Neural-network predictions for possibly hypothetical materials (not calculations)

Hf$_{2}$FeNi$_{3}$Ge$_{2}$ [I4/mcm, no. 140]
functional: ML-DFT-r2SCAN
Θ$_{D}$: 360 K

AlNb3(PO4)6 [R3]
functional: ML-DFT-r2SCAN
largest effective e$_{31}$ of a substrate-clamped film: 0.136 C m⁻²

Ta3Fe8 [C2/m]
functional: ML-DFT-r2SCAN
E$_{coh}$ (SOC): 5.48 eV per atom

La$_{2}$PtZn$_{4}$Ga$_{3}$ [P$\bar{4}$m2, no. 115]
functional: ML-DFT-r2SCAN
solar absorptivity of the opaque material: 38.5 %